ML-r2SCAN meta-GGA predicts that KH2TaS4 [P21/c] has a mean electron effective mass of 3 m_e. ML-r2SCAN meta-GGA gives Tl8GeMo6O24 [P63mc] a mean electron effective mass of 8 m_e. ML-r2SCAN+rVV10 gives monoclinic C6H8Cl4Te4Pd [P2_1/c] a mean electron effective mass of 1.2 m_e. ML-r2SCAN+rVV10 gives orthorhombic GeS4Sr3 [Pmn2_1] a mean electron effective mass of 0.5 m_e. ML-r2SCAN meta-GGA predicts that orthorhombic potassium zinc fluoride (KZnF3) [Cccm] has a mean electron effective mass of 0.5 m_e. ML-r2SCAN+rVV10 predicts that trigonal AgCl8Ga2In [P-3] has a mean electron effective mass of 0.7 m_e. ML-r2SCAN meta-GGA gives triclinic Ag3S5ScZr [P1] a mean electron effective mass of 1.1 m_e. ML-r2SCAN meta-GGA predicts that monoclinic CaH3NZn2 [Pm] has a mean electron effective mass of 0.4 m_e.